Surrogate-model predictions for materials that may not exist

Compound & Space group & Functional & Result \\
\hline
orthorhombic Mn4GeSe8 & F222 & ML-r2SCAN & elastic shear modulus 17 GPa \\
orthorhombic Zn2ScSbN4 & Cmc21 & ML-r2SCAN & optical dielectric constant calculated with r2SCAN 6.6 \\
(10-12)-oriented trigonal Hg3SeS2 surface & P-3m1 & ML-r2SCAN+rVV10 & surface energy γ 0.3 J/m^2 \\
(013)-oriented orthorhombic La2Hg surface & Pnma & ML-r2SCAN+rVV10 & E_vac − EF 3.1 eV \\